Estimates for ideal, clean interfaces

According to ML-r2SCAN+rVV10, P6/mmm NbAu2(10-10) on an I4/mmm TiAl3(101) substrate has a work of separation per unit area of 4.5 J m-2. At the ML-r2SCAN+rVV10 level, P6_3/mmc Mg(0001) on a Fd-3m Ge(100) substrate (remark: this method failed a lab check: work of separation) shows a work of separation per unit area of 1.5 J m-2. According to ML-r2SCAN+rVV10, CoAl(110) on VSi-ended V3Si(001) (A15 structure) (remark: this method has passed no lab check, and failed one on pairs that react) has an interface separation energy of 4.4 J m-2. At the ML-r2SCAN+rVV10 level, P6_3/m Nb3S4(11-20) on a Fm-3m PbTe(100) substrate (remark: this method failed a lab check: work of separation) shows a work of separation per unit area of 0.3 J m-2. According to ML-r2SCAN+rVV10, R-3m CuGaO2(01-12) on a R-3m Sb2Te2Se(0001) substrate has a work of separation per unit area of 0.4 J m-2. At the ML-r2SCAN+rVV10 level, I4_1md TaP(101) on a F-43m ErNiSb(110) substrate (remark: this method failed a lab check: work of separation) shows a work of separation per unit area of 2.6 J m-2. According to ML-r2SCAN+rVV10, I4/mmm Bi2O2Te(103) on Fm-3m NaBr(110) has a work of separation per unit area of 0.4 J m-2. According to ML-r2SCAN+rVV10, P4/mmm FePt(101) on a Pnma Co2Si(101) substrate has a work of separation per unit area of 4.1 J m-2. According to ML-r2SCAN+rVV10, P4/nmm HfSiS(001) on a Fm-3m LaMg3(100) substrate has a work of separation per unit area of 1.1 J m-2. According to ML-r2SCAN+rVV10, the Cu3Au(111)/B-type pentoxide-type Ta2O5(100) interface (remark: this method failed a lab check: a work of adhesion's change between two substrates) has an interface separation energy of 1.1 J m-2. According to ML-r2SCAN+rVV10, I4/mcm Zr2Ni(110) on an Im-3m K(110) substrate has a work of separation per unit area of 0.9 J m-2. At the ML-r2SCAN+rVV10 level, the Ga(010)/Y-terminated aluminium diboride-type YB2(11−21) interface (remark: this method has passed no lab check, and failed one on pairs that react) shows an interface separation energy of 2.2 J m-2. According to ML-r2SCAN+rVV10, Pm-3m TiIr3(111) on a Fm-3m HoS(100) substrate has a work of separation per unit area of 2.5 J m-2. According to ML-r2SCAN+rVV10, P4/mbm Hf3Ge2(100) on a R-3m BaTiF6(01-12) substrate (remark: this method failed a lab check: work of separation) has a work of separation per unit area of 1.4 J m-2. At the ML-r2SCAN+rVV10 level, P63/mmc Re(10-11) on Fm-3m LaTe(100) shows a work of separation per unit area of 2.1 J m-2. According to ML-r2SCAN+rVV10, Pm-3m NbIr3(111) on Fm-3m Pd(111) has a work of separation per unit area of 5 J m-2. According to ML-r2SCAN+rVV10, Cmcm Y3Ge4(001) on a R-3c LaCuO3(10-14) substrate has a work of separation per unit area of 3.4 J m-2. According to ML-r2SCAN+rVV10, C2/m Ni3Sn4(001) on Fm-3m Co(111) has a work of separation per unit area of 2.9 J m-2. According to ML-r2SCAN+rVV10, P-3m1 Sc2C(01-11) on a Pnnm CaBr2(010) substrate (remark: this method failed a lab check: work of separation) has a work of separation per unit area of 0.5 J m-2. According to ML-r2SCAN+rVV10, Fm-3m TaC(100) on P42/mnm Ti2N(210) has a work of separation per unit area of 3.4 J m-2. According to ML-r2SCAN+rVV10, Pm-3m Ti3AlC(100) on a C2/m Al2O3(100) substrate (remark: this method failed a lab check: work of separation) has a work of separation per unit area of 2.2 J m-2. According to ML-r2SCAN+rVV10, the Ca(111)/rock salt-type TiC(110) interface (remark: this method has passed no lab check, and failed one on pairs that react) has an interface separation energy of 3 J m-2. At the ML-r2SCAN+rVV10 level, Fd-3m LaPt2(110) on Im-3m Ta(110) shows a work of separation per unit area of 3.9 J m-2. According to ML-r2SCAN+rVV10, the Ce(111)/B-terminated aluminium diboride-type ScB2(0001) interface (remark: this method has passed no lab check, and failed one on pairs that react) has an interface separation energy of 5.7 J m-2. According to ML-r2SCAN+rVV10, Cmcm NbB(010) on a Cmcm FeAl6(001) substrate has a work of separation per unit area of 4.1 J m-2. At the ML-r2SCAN+rVV10 level, Pm-3m HoTl(110) on an I4/mcm Mo2B(101) substrate shows a work of separation per unit area of 3.4 J m-2. At the ML-r2SCAN+rVV10 level, Fm-3m Pb(100) on an I4/mcm TlInTe2(100) substrate (remark: this method failed a lab check: work of separation) shows a work of separation per unit area of 0.4 J m-2. At the ML-r2SCAN+rVV10 level, Pm-3m PdCu3(110) on a P4/mmm CuAu(110) substrate shows a work of separation per unit area of 3.1 J m-2. At the ML-r2SCAN+rVV10 level, P6_3/mmc Ti2GaN(0001) on a Fm-3m Fe3Al(100) substrate shows a work of separation per unit area of 4.4 J m-2. According to ML-r2SCAN+rVV10, Fm-3m HfO2(110) on a P6_3/mmc Na3As(0001) substrate has a work of separation per unit area of 0.7 J m-2. According to ML-r2SCAN+rVV10, Pm-3m YPt3(110) on a P-3m1 ZrTe2(0001) substrate has a work of separation per unit area of 1.6 J m-2. At the ML-r2SCAN+rVV10 level, P6_3mc BeO(11-20) on a Fm-3m Xe(110) substrate shows a work of separation per unit area of 0.1 J m-2.